Estimates from a network trained on simulations (not first-principles results)

melt-quenched amorphous (WO3)0.701(Nb2O5)0.182(Y2O3)0.117 by ML-r2SCAN (remark: a learned potential made the glass) => dielectric constant κ (static) 12.3
GaSb(110) (F-43m)/PdS2(001) (Pbca) interface, fit 2 by ML-r2SCAN+rVV10 with HSE06 band edges => Ev(film) - Ev(substrate) 0.54 eV
As1 Co2 P3 Sn2 (space group C2, no. 5) by ML-r2SCAN => high-frequency dielectric constant ε∞ (r2SCAN) 20.4
Ag3 F18 Ga3 Rb4 Tl2 (space group Immm, no. 71), (100) slab by ML-r2SCAN => IP 5.73 eV
amorphous SiO2/HfO2 with an oxide layer of 75% Pm and 25% W by ML-r2SCAN (remark: a learned potential made the glass; this method failed a lab check; the HfO2 is largely crystalline) => Vt shift -0.403 V
intermetallic Ti12CoIn3 (space group P4/mmm, no. 123), Co and In on each other's sites, charge: 0 by ML-r2SCAN => energy cost of swapping two nearby atoms 0.64 eV
melt-quenched amorphous (TeO2)0.831(La2O3)0.124(CaO)0.045 by ML-r2SCAN+rVV10 (remark: a learned potential made the glass) => volumetric mass density 5.52 g/cc
I41/a CaZnF4(101) on Fm-3m PbS(100) by ML-r2SCAN+rVV10 with HSE06 band edges => Ev(film) - Ev(substrate) -4.90 eV
AcTc2Ge2 (actinium technetium germanide) (space group I4/mmm, no. 139) by ML-PBEsol => heat of formation -0.40 eV/atom
CaSnO3(010) (Pnma)/Bi2Se3O10(100) (C2/c) interface by ML-r2SCAN+rVV10 with HSE06 band edges => Ev(film) - Ev(substrate) 0.14 eV
melt-quenched amorphous As48Sb7Se45 (at.%) by ML-r2SCAN+D3 (remark: a learned potential made the glass) => formation energy E_f 0.00 eV/atom
MoN on CdZnTe2(001) by ML-r2SCAN => areal energy density of the interface -2.24 J/m^2